Surrogate-model predictions for real and hypothetical materials (not first-principles results).

ML-DFT-LDA run on V2Zr (I4/mmm), (110) facet finished: WF = 4.57 eV
ML-DFT (r2SCAN) run on BiIrO3 (P-1) (remark: without LO-TO splitting) finished: top zone-centre optical mode = 636 1/cm
ML-r2SCAN+rVV10 run on monolayer PtSe2 on MoSi2(110) finished: work of adhesion W_adh for rigid separation = 1.13 J m⁻²
ML-r2SCAN+U run on AgIr(SO4)2 (C2/m) finished: effective mass of electrons = 1.66 m_0
ML-DFT (r2SCAN) run on K3MnN3 (C2/m), at 300 K finished: isotope-pure lattice thermal conductivity (LTC) = 2.16 W m-1 K-1
ML-DFT (r2SCAN) run on Bi3HfO12Pb2Zr (Cc) finished: elastic shear modulus = 53 GPa
ML-DFT (r2SCAN) run on Hf3S4Sc6Te12Zr (P-6m2) finished: predicted E_g = 0.00 eV
ML-r2SCAN with HSE06 band edges run on CaAg on β-Ga2O3(010) (remark: this method failed a lab check) finished: φ_Bn = 0.19 eV